CuPt2S4 [P2/m], N on S's site by ML-HSE06 (remark: further charges may be stable) -> (0/−1) level relative to the valence band maximum 0.14 eV
Al1 Ga1 P2 [P1], Va_P by ML-r2SCAN with HSE06 band edges (remark: further charges may be stable) -> (0/−1) level relative to the valence band maximum 1.43 eV
AsSeF [P21/m], O on F's site by ML-r2SCAN+rVV10 with HSE06 band edges (remark: further charges may be stable) -> (0/−1) level relative to the valence band maximum 0.75 eV
Ga5As3S3 [Pmm2], S on Ga's site by ML-HSE06 (remark: further charges may be stable) -> (0/−1) level relative to the valence band maximum 0.64 eV
Ga1 In1 O3 [R3̄], Hf_In by ML-DD-RSH-CAM (remark: further charges may be stable) -> (0/−1) level relative to the valence band maximum 5.09 eV
As1 In1 Te3 [Cmc2₁], C_As by ML-r2SCAN+rVV10 with HSE06 band edges (remark: further charges may be stable) -> (0/−1) level relative to the valence band maximum 0.09 eV
Cd5 S4 Se1 [R3m], Hᵢ by ML-DD-RSH-CAM (remark: further charges may be stable) -> (0/−1) level relative to the valence band maximum 2.31 eV
Cu1 La1 O2 [R3̄m], Ru_Cu by ML-HSE06 (remark: further charges may be stable) -> (0/−1) level relative to the valence band maximum 2.64 eV
Ag2 Hg1 Mo1 S1 Te3 [Cm], Nb_Mo by ML-HSE06 (remark: further charges may be stable) -> (0/−1) level relative to the valence band maximum 0.14 eV
O7 Sc2 Si2 [P2₁/m], Zr_Sc by ML-r2SCAN with HSE06 band edges (remark: further charges may be stable) -> (0/−1) level relative to the valence band maximum 6.13 eV
huntite CaMg₃(CO₃)₄, Li_Ca by ML-r2SCAN with HSE06 band edges (remark: further charges may be stable) -> (0/−1) level relative to the valence band maximum 1.73 eV
Cu2 Ge1 Se2 Te2 Zn1 [Pmn2₁], N_Se by ML-r2SCAN with HSE06 band edges (remark: further charges may be stable) -> (0/−1) level relative to the valence band maximum 0.04 eV
Al2 Hf1 O5 [P2/m], N_O by ML-DD-RSH-CAM (remark: further charges may be stable) -> (0/−1) level relative to the valence band maximum 3.64 eV
Ca1 P2 Sr2 [Ibam], Na_Ca by ML-r2SCAN+rVV10 with HSE06 band edges (remark: further charges may be stable) -> (0/−1) level relative to the valence band maximum 0.17 eV
Cu3NbS4 [P-43m], C on S's site by ML-r2SCAN with HSE06 band edges (remark: further charges may be stable) -> (0/−1) level relative to the valence band maximum 1.35 eV
Cd4 Mg1 S5 [I4̄], Li_Mg by ML-HSE06 (remark: further charges may be stable) -> (0/−1) level relative to the valence band maximum 0.35 eV
Bi1 Se3 Y1 [P2₁/m], Biᵢ by ML-r2SCAN+rVV10 with HSE06 band edges (remark: further charges may be stable) -> (0/−1) level relative to the valence band maximum 1.71 eV
Sr3P6O6N8 [P-3], C on N's site by ML-r2SCAN with HSE06 band edges (remark: further charges may be stable) -> (0/−1) level relative to the valence band maximum 1.48 eV
As1 Ca1 P1 Si1 [Cc], Va_As by ML-r2SCAN with HSE06 band edges (remark: further charges may be stable) -> (0/−1) level relative to the valence band maximum 1.06 eV
As2 Ir1 Rh1 Zr2 [Pm], Va_Rh by ML-HSE06 (remark: further charges may be stable) -> (0/−1) level relative to the valence band maximum 1.05 eV
CaB4O7 [Pmn21], N on O's site by ML-HSE06 (remark: further charges may be stable) -> (0/−1) level relative to the valence band maximum 2.32 eV
N1 Sc1 [P6₃mc], Va_N by ML-r2SCAN (remark: further charges may be stable) -> (0/−1) level relative to the valence band maximum 3.01 eV
Cu2 S3 Si1 Te1 Zn1 [Cm], N_Te by ML-r2SCAN with HSE06 band edges (remark: further charges may be stable) -> (0/−1) level relative to the valence band maximum 0.08 eV
Ca2 Se3 Zn1 [Cc], Seᵢ by ML-r2SCAN+rVV10 with HSE06 band edges (remark: further charges may be stable) -> (0/−1) level relative to the valence band maximum 2.22 eV
S6 Sb1 Y3 [Cmc2₁], Co_Y by ML-HSE06 (remark: further charges may be stable) -> (0/−1) level relative to the valence band maximum 0.17 eV
Mg5SeS4 [I4/mmm], Cl on S's site by ML-HSE06 (remark: further charges may be stable) -> (0/−1) level relative to the valence band maximum 3.67 eV
NaTl2In3Cl6 [C2/m], S on Cl's site by ML-r2SCAN+rVV10 with HSE06 band edges (remark: further charges may be stable) -> (0/−1) level relative to the valence band maximum 0.30 eV
W2SeS3 [Pm], Sb on S's site by ML-HSE06 (remark: further charges may be stable) -> (0/−1) level relative to the valence band maximum 0.13 eV
Ge5Si11 [P1], Al on Ge's site by ML-r2SCAN with HSE06 band edges (remark: further charges may be stable) -> (0/−1) level relative to the valence band maximum 0.01 eV
Ba1 Hf1 P2 [I4̄2d], Hf_P by ML-HSE06 (remark: further charges may be stable) -> (0/−1) level relative to the valence band maximum 1.34 eV
Ca5 Ge2 N6 [C2/c], Nᵢ by ML-HSE06 (remark: further charges may be stable) -> (0/−1) level relative to the valence band maximum 1.82 eV
ZnTe [P63mc], Zn vacancy by ML-r2SCAN+rVV10 with HSE06 band edges (remark: further charges may be stable) -> (0/−1) level relative to the valence band maximum 0.19 eV